crystal & method & valence band offset (SrS relative to Ba$_2$PdF$_6$) [eV] \\
\hline
Fm-3m SrS(100) on Cmce Ba2PdF6(100), fit 2 & ML-r²SCAN+rVV10 with HSE06 band edges & 2.05 \\